# Surrogate-model predictions (not simulated directly)

[ML-r²SCAN] Ca3Mg2Cu2As4 [P-3m1]: R (below E_g) = 0.273
[ML-r2SCAN+rVV10 shifted to the HSE06 gap] In21MnAs7S44 [P1]: Δn (long-wavelength limit) = 0.077
[ML-r2SCAN + SOC] CuAlW2O8 [C2/c]: energy separation of the spin-split conduction bands = 0.0 meV
[ML-r2SCAN+U] MnCoNd2O6 [C2/m]: electron effective mass for density of states calculations = 1.54 m₀
[ML-r2SCAN+rVV10] Al2Mg2Se4S [P-3m1], T/K = 300: median lifetime of the phonons responsible for heat conduction = 10.7 ps
[ML-r²SCAN] KBS2 [R-3c]: r2SCAN band gap without spin-orbit coupling = 2.97 eV
[ML-r2SCAN+rVV10] ordered Y3GeTe1.5S0.5 [I4mm]: DOS(E_F) (with SOC) = 0.323 per eV per atom
[ML-r2SCAN+U] CoLa3O6 [Cmc2_1], T/K = 300: phonon thermal conductivity (κ_ph) = 2.88 W/m-K
[ML-r2SCAN+rVV10 with HSE06 band edges] GaAgP2Se6 [P-31c], F-for-Se substitution, at the defect's most favorable μ limit (remark: further charges may be stable): defect formation energy at the valence band maximum (q = 0) = 1.24 eV
[ML-r2SCAN shifted to the HSE06 gap] Zn6P7C5BrO28 [I222]: estimated absorption onset relative to the band gap = 0.241 eV
[ML-r²SCAN] Y3NiZn [Pnma]: real part of the dielectric function at 633 nm = -3.2
[ML-HSE] Cd4V2K6Ge6S19 [P-1]: estimated band-gap energy (incl. SOC) = 2.32 eV
[ML-r²SCAN] Y3Pt8Ga [R3m]: average interband dielectric loss factor ε″ over the 800–2500 nm band = 36.4
[ML-r2SCAN+U] CrSe3O8H [Pnma]: energy of the next same-spin conduction band above the lowest conduction band = 0.01 eV
[ML-r²SCAN] Zr3C2Te [R-3m]: elastic stiffness constant C33 = 304 GPa
[ML-r2SCAN and HSE06] Cr4MnMgSe8 [F-43m]: highest longitudinal piezoelectric constant e = 0.05 C m⁻²